Machine-learning estimates, not calculations

At the surrogate r2SCAN+rVV10 level, the V5Si3(100)/Ag2O(100) interface (remark: this method failed a lab check: work of separation) shows a work of separation of 5 J m⁻².